Machine-learning estimates for real and hypothetical materials (not simulated directly).

Task: estimate the ML-r2SCAN+U result for a (0 1 0)-oriented Na13Se7 surface (P-1).
Answer: surface energy per unit area 0.33 J/m^2

Q: What does ML-r²SCAN give for a crystalline Ti3AlN4/a-Al2O3 stack, with 7 O/nm² at the interface (remark: a learned potential made the glass; this method failed a lab check)?
A: The effective gate work function φ_m,eff is 5.77 eV.

Q: What does ML-r2SCAN+U give for CsMnScCl6 (P-31c)?
A: The effective mass (holes) is 18.7 m₀.

Task: estimate the ML-r²SCAN result for Mg5PdCu4 (P4/mmm).
Answer: G 37.4 GPa

Task: estimate the ML-HSE06 result for CuHgSBr (Pmma).
Answer: electronic part of the relative permittivity (ε_el) 5.42

Task: estimate the ML-HSE06 result for NbON (P2_1/c).
Answer: estimated band gap E_g 2.72 eV

Task: estimate the ML-r²SCAN result for ordered Zn0.2Cd0.8Te (R3m).
Answer: electronic part of the relative permittivity (ε_el) 7.54

Q: What does ML-r2SCAN+rVV10 give for Hg4Ga2Te6IBr (C2)?
A: The estimated band gap E_g is 1.09 eV.